Machine-learning estimates, not calculations

[estimated r2SCAN+rVV10] Fm-3m Rh(100) on Im-3m Fe(110): W_sep = 5.3 J m⁻²